Estimates for ideal, clean interfaces

ML-estimated r2SCAN+rVV10 run on I4/mmm NbPd3 (001) with an I4/mmm Mn3Ga (001) overlayer finished: work per unit area to separate the interface into two free surfaces = 4.74 J/m^2